Formula & Symmetry & Case & Functional & Remark & Result \\
\hline
CsZnSb & I4/mmm & (213) surface & ML-RPBE & - & RPBE-calculated hydrogen adsorption energy ΔE_H* 0.43 eV \\
YTe₂ & I4/mmm & - & ML-DFT-r2SCAN & - & ΔH_f -1.32 eV/atom \\
Hf₀.₆Mg₀.₄O₁.₆/4H-SiC & - & - & ML-r2SCAN with hybrid band edges & a learned potential made the glass; this method failed a lab check & CBO (Hf₀.₆Mg₀.₄O₁.₆ relative to 4H-SiC) 0.81 eV \\
HgPt₂BaSi & Pmm2 & - & ML-DFT-r2SCAN & - & shear modulus μ 22.7 GPa \\
rhombohedral Ca₂AsI(0001)/cubic BN(100) junction & - & - & ML-r2SCAN+rVV10 with HSE06 band edges & - & VBO (Ca₂AsI relative to BN) 1.64 eV \\
Ga(010) deposited on Li₂SiO₃(100) & - & - & ML-r2SCAN+rVV10 with HSE06 band edges & - & n-type Schottky barrier 4.09 eV \\
Zr₂Mo₅C₃ & R-3m & - & ML-DFT-r2SCAN & - & bulk resistivity at room temperature 67 μΩ-cm \\
La4Ni2Sn5 & Amm2 & - & ML-DFT-r2SCAN & - & ΔH_f -0.74 eV/atom \\
ruthenium diselenide & Pnnm & (1 0 1) surface & ML-DFT-r2SCAN & - & γ_surf 0.93 J m⁻² \\
In₂Mg₂Te₅ & P-3m1 & (0001) surface, from the bulk band edges & ML-DFT-HSE06 & - & ionization energy 5.04 eV \\
monolayer WSi₂N₄/Co(0001) interface & - & - & ML-r2SCAN+rVV10 & - & work of separation without relaxation 0.47 J m⁻² \\
amorphous Al62Ta19Hf19 oxynitride with 33% N & - & - & ML-r2SCAN+rVV10 & a learned potential made the glass & Young's modulus of elasticity 164 GPa \\